Machine-learning estimates, not calculations

Formula	Method	Remark	Ideal work of separation [J/m2]
Cmcm YGe3(021) on P63/mmc RhTe(10-10)	ML-r2SCAN+rVV10	-	1.65
tetragonal NbAs(101) grown on monoclinic CuAl(11-2)	ML-r2SCAN+rVV10	-	2.65
cubic SrTl(100) grown on orthorhombic La2TiO5(100)	ML-r2SCAN+rVV10	this method failed a lab check: work of separation	1.03
P63/mmc AuSn(10-10) on Fm-3m Au(110)	ML-r2SCAN+rVV10	-	1.68
orthorhombic YGe3(001) grown on TaN(10-11) (P-6m2)	ML-r2SCAN+rVV10	-	3.13
Ti(0001) in contact with monoclinic tungsten trioxide-type WO3(−101)	ML-r2SCAN+rVV10	this method failed a lab check: a work of adhesion's change between two substrates	2.57
cubic Ag(100) grown on tetragonal BaSe3(001)	ML-r2SCAN+rVV10	this method failed a lab check: work of separation	1.19
hexagonal SrAgP(10-14) grown on tetragonal K2UO4(001)	ML-r2SCAN+rVV10	-	0.49
hexagonal Ti(0001) grown on cubic YRh2(100)	ML-r2SCAN+rVV10	-	4.43
Fm-3m Ir(110) on P4/mmm PdHg(110)	ML-r2SCAN+rVV10	-	3.27
cubic Pt(100) grown on monoclinic Sr2Ru3O10(100)	ML-r2SCAN+rVV10	-	1.55
hexagonal NdGa2(10-12) grown on cubic Ca4Al6O13(100)	ML-r2SCAN+rVV10	this method failed a lab check: work of separation	1.59